Estimates, from a fitted model

Columns: ML-estimated fundamental gap [eV]; ML-estimated thermal conductivity [W/(m K)]
Fe₁.₆In₀.₄Te₃: 0.04 1.36
Si4H9SNO3: 5.13 2.10
CoCuGeS4: 1.11 2.40
TiO₁.₉₄N₀.₀₆: 3.07 4.94
SmP₂NO₇: 4.46 2.25
Be₀.₆Ba₀.₄S: 3.80 2.28
P-3m1 La₁.₉₉Eu₀.₀₁O₂Se: 3.77 5.5
K₃Dy₃Ti₂Zn₃S₁₃: 1.90 0.93
I-42d MgSnGe₀.₂P₁.₈: 1.65 4.29
VHgBiS₅: 1.43 0.66
K3MnAl6ClO12: 3.74 3.07
Cs₂Tb₂Fe₃P₆S₂₂: 1.74 1.15
CsSmSiO₄: 6.33 1.40
Pnma Cs₂ZnBi₂Te₅: 0.65 0.375
CrIn₄BiS₉: 1.24 0.80
P21/m ZrIn0.3S2.7: 1.69 2.72
Ga₁.₉₈Al₀.₀₂S₃: 3.02 2.49
Ba₀.₉₅Sr₀.₀₅ScCuS₃: 2.09 1.43
Ba4ZrIr0.2Ru0.8O8: 1.00 1.58
NaLa₃SiSe₇: 2.38 0.76
GaN₀.₉Sb₀.₁: 1.86 23.6
GaPAu: 1.00 4.65
Na₃ZnBiSe₄: 1.54 0.54
CuBiSO₀.₉Te₀.₁: 0.94 0.78
Be₀.₉₅Cd₀.₀₅Se₂: 2.14 3.20
Pnma PrInS3: 1.61 1.13
AgSe₃: 1.34 0.488
SrB₄Sb₂O₁₂: 4.43 3.33
ZnIn₂Se₃.₃₃Te₀.₆₇: 1.72 1.88
LiSr₂B(ZrN₂)₄: 2.41 2.97
La₀.₃Ga₀.₇P: 0.92 3.18
NaRb₂TaS₄: 3.21 0.83